Compound  Space group  Method  Result
Ta2V2Cr3  C2/m  ML-r2SCAN meta-GGA  highest plasma frequency 4.81 eV
Cl2H8NpO3Tl4  C2/c, monoclinic  ML-r2SCAN+rVV10  vibrational free energy (298 K) 89 meV/atom
HfAl3Pd12Rh36Pb12  P4/mmm  ML-r2SCAN meta-GGA  cohesive energy 4.78 eV/atom
Al2CsF12KZn2  P-4, tetragonal  ML-r2SCAN meta-GGA  hole mass (along c) 15.3 m_e